Properties predicted by machine learning for materials that may not exist (not simulated directly).

crystal	space group	system	method	remark	result
RbBeRhSe3	Cmcm	-	ML-HSE06	-	predicted energy gap 1.23 eV
La6Sn5Ge2Te10	R-3	F(Te), at the allowed chemical potentials that minimize its formation energy	ML-r2SCAN with HSE06 band edges	further charges may be stable	formation energy ΔEf with the Fermi level at the center of the bandgap 1.42 eV